Surrogate-model predictions

| Formula | Symmetry | Case | Functional | Result |
|---|---|---|---|---|
| hexagonal La₂O₃ | - | (Li_La–Niᵢ) defect complex | surrogate hybrid DFT (HSE06) | binding energy of the complex (energy cost of separating the pair) for (Li_La–Niᵢ)•• from Li_La× + Niᵢ•• 1.44 eV |
| 3C-CSi | - | (Cl_C–S_Si) defect complex | ML-estimated hybrid DFT (HSE06) | binding energy of the complex (energy cost of separating the pair) for (Cl_C–S_Si)•• from Cl_C• + S_Si• 1.61 eV |
| HfSiO4 | I41/amd | Mg on Si's site next to N on O's site | surrogate hybrid DFT (HSE06) | binding energy of the complex (energy cost of separating the pair) for neutral pair from neutral constituents 2.47 eV |
| beta-Ga₂O₃ | C2/m | (Cl_O–Beᵢ) defect complex | ML-hybrid DFT (HSE06) | binding energy of the complex (energy cost of separating the pair) for (Cl_O–Beᵢ)• from Cl_O• + Beᵢ× 0.05 eV |
| rutile TiO2 | P42/mnm | interstitial Cu next to interstitial Na | ML-hybrid DFT (HSE06) | binding energy of the complex (energy cost of separating the pair) for (Cuᵢ–Naᵢ)•• from Cuᵢ• + Naᵢ• 0.09 eV |
| HfO₄Zr | Pc | (Fe_Hf–Si_Hf) defect complex, ordered alloy | ML-predicted hybrid DFT (HSE06) | binding energy of the complex (energy cost of separating the pair) for (Fe_Hf–Si_Hf)′′′′ from Fe_Hf′′ + Si_Hf′′ -0.23 eV |
| α-Al₂O₃ | R3̄c | (Li_Al–Cᵢ) defect complex | ML-hybrid DFT (HSE06) | binding energy of the complex (energy cost of separating the pair) for (Li_Al–Cᵢ)′′′′ from Li_Al′′ + Cᵢ′′ -1.12 eV |
| GaN | - | (C_N–Nb_Ga) defect complex | surrogate hybrid DFT (HSE06) | binding energy of the complex (energy cost of separating the pair) for neutral pair from neutral constituents 2.71 eV |
| 2H-S₂W | - | (Ta_W–Naᵢ) defect complex | ML-hybrid DFT (HSE06) | binding energy of the complex (energy cost of separating the pair) for Fermi energy at the conduction band edge 0.46 eV |
| Cu2O | Pn-3m | Mo on Cu's site next to interstitial K | estimated hybrid DFT (HSE06) | binding energy of the complex (energy cost of separating the pair) for (Mo_Cu–Kᵢ)•• from Mo_Cu• + Kᵢ• -0.49 eV |
| wurtzite AlN | P63mc | Sb on Al's site next to interstitial N | estimated hybrid DFT (HSE06) | binding energy of the complex (energy cost of separating the pair) for (Sb_Al–Nᵢ)••• from Sb_Al•• + Nᵢ• -1.67 eV |
| SeZn | - | (Lu_Zn–Ta_Zn) defect complex | ML-estimated hybrid DFT (HSE06) | binding energy of the complex (energy cost of separating the pair) for neutral pair from neutral constituents 0.6 eV |
| bixbyite In₂O₃ | - | (Be_In–Mg_In) defect complex | ML-hybrid DFT (HSE06) | binding energy of the complex (energy cost of separating the pair) for (Be_In–Mg_In)• from Be_In• + Mg_In× 0.92 eV |
| Ge | - | (B_Ge–Fᵢ) defect complex | ML-estimated hybrid DFT (HSE06) | binding energy of the complex (energy cost of separating the pair) for (B_Ge–Fᵢ)× from B_Ge′ + Fᵢ• 0.72 eV |
| InGaZnO4 | P2/m | La on In's site next to a vacancy of Ga, an ordered alloy | estimated hybrid DFT (HSE06) | binding energy of the complex (energy cost of separating the pair) for (La_In–V_Ga)′′′ from La_In× + V_Ga′′′ 0.23 eV |
| zinc blende AsB | - | (Na_B–Nᵢ) defect complex | estimated hybrid DFT (HSE06) | binding energy of the complex (energy cost of separating the pair) for Fermi energy at the valence band edge 1.28 eV |
| α-quartz SiO2 | P3221 | Mg on Si's site next to interstitial N | ML-estimated hybrid DFT (HSE06) | binding energy of the complex (energy cost of separating the pair) for (Mg_Si–Nᵢ)′′′ from Mg_Si′′ + Nᵢ′ -1.48 eV |
| baddeleyite-type HfO₂ | - | (Mg_Hf–Kᵢ) defect complex | ML-hybrid DFT (HSE06) | binding energy of the complex (energy cost of separating the pair) for Fermi level at the host's own trapped hole's level 0.19 eV |
| rhombohedral AlLaO₃ | R3̄c | (Mg_Al–Ti_La) defect complex | surrogate hybrid DFT (HSE06) | binding energy of the complex (energy cost of separating the pair) for (Mg_Al–Ti_La)′ from Mg_Al′ + Ti_La× 0.27 eV |
| rutile O₂Sn | - | (Ca_Sn–Nᵢ) defect complex | ML-hybrid DFT (HSE06) | binding energy of the complex (energy cost of separating the pair) for neutral pair from neutral constituents 3.85 eV |
| diamond cubic Si | Fd-3m | Ag on Si's site next to Co on Si's site | ML-estimated hybrid DFT (HSE06) | binding energy of the complex (energy cost of separating the pair) for (Ag_Si–Co_Si)′ from Ag_Si′ + Co_Si× 1.41 eV |
| cubic diamond (C) | - | (In_C–O_C) defect complex | ML-hybrid DFT (HSE06) | binding energy of the complex (energy cost of separating the pair) for (In_C–O_C)× from In_C′ + O_C• 4.97 eV |
| monoclinic O₂Zr | P2₁/c | (Cuᵢ–Liᵢ) defect complex | surrogate hybrid DFT (HSE06) | binding energy of the complex (energy cost of separating the pair) for (Cuᵢ–Liᵢ)••• from Cuᵢ•• + Liᵢ• -0.2 eV |
| 2H-MoS2 | P63/mmc | Ag on Mo's site next to O on S's site | ML-hybrid DFT (HSE06) | binding energy of the complex (energy cost of separating the pair) for (Ag_Mo–O_S)′ from Ag_Mo′ + O_S× 0.54 eV |